Machine-learning estimates, not calculations

When Al on Ga's site next to interstitial C in alpha-GaN is calculated with estimated HSE06 (remark: shallow levels aren't counted), the +2/+1 ionization level above the VBM is 1.17 eV.
We ran surrogate hybrid DFT (HSE06) on a pair made of a Li dopant on a Hf site and vanadium at an interstitial site in monoclinic HfO2 (space group #14) (remark: shallow levels aren't counted) and found that its transition level above valence band (0/-1) is 3.53 eV.